According to ML-r2SCAN+rVV10, Ca2BaTe7S6 (Aem2) has a mean electron effective mass of 0.273 m_e. According to ML-HSE, CdMgSrP2 (Cm) has a formation energy of -0.87 eV/atom. At the ML-r²SCAN level, the interface between largely disordered Zr3Cu and a-HfSiO4, with 4.5 interfacial O atoms per nm² (remark: a learned potential made the glass; this method failed a lab check) shows an effective work function of 3.95 eV. At the ML-r²SCAN level, Li2CuV2O7 (C2/c) shows a mean electron effective mass of 14.4 m_e. According to ML-r2SCAN+rVV10, Ga4Tl2O9 (P6_3/mcm) has a mean electron effective mass of 0.214 m_e. According to ML-r2SCAN+rVV10 with HSE06 band edges, a film of tetragonal XeIF7(001) on B1 MgO(100) has a valence offset (film less substrate) of -2.94 eV. According to ML-HSE, Mg_Cu in CuSrSeF (P4/nmm) (remark: further charges may be stable) has a transition level above valence band (+1/0) of 2.39 eV. At the ML-r²SCAN level, GaCuIrMg (F-43m) shows a plasma frequency of 7.16 eV. According to ML-HSE, the (100) surface plane of Sc2BaSi3O10 (P2_1/m) (from the bulk band edges) has an ionization energy of 7.56 eV. According to ML-r2SCAN+U and HSE06, FeMnSr2Si4O12 (C2) has a static dielectric constant of 9.1. According to an ML model of a dielectric-dependent hybrid + spin-orbit coupling, a BaTi0.5Zr0.5O3/SrSnO3 heterostructure (substrate: SrTiO3(001)) (remark: this method failed a lab check) has an electron barrier from the first layer into the second of -0.17 eV. According to ML-r2SCAN with HSE06 band edges, Nb_Hf in ordered Hf0.5Ti0.5O2 (P2/c) (remark: further charges may be stable) has a transition level above valence band (+1/0) of 3.48 eV. According to ML-r2SCAN+D3, melt-quenched amorphous As80Sb8Se12 (at.%) (remark: a learned potential made the glass) has a predicted gap without tail states of 1.29 eV. At the ML-r²SCAN level, amorphous Te2S66Si32 (remark: a learned potential made the glass) shows a static dielectric constant of 4.76. At the ML-r²SCAN level, ordered MgSe0.8S0.2 (I-4m2) shows a shear modulus of 18.8 GPa. According to ML-r²SCAN, ScY2Ge2 (Immm) has a predicted band gap of 0.00 eV.